Estimated by a model fitted to DFT

| Crystal | Theory | Remark | W_sep [J/m²] |
|---|---|---|---|
| I4/mcm TiSb2(101) on I-42d CuInSe2(103) | ML-estimated r2SCAN+rVV10 | this method failed a lab check: work of separation | 1.4 |
| Fm-3m TaC(100) on P63/mmc La(0001) | ML-estimated r2SCAN+rVV10 | - | 2.5 |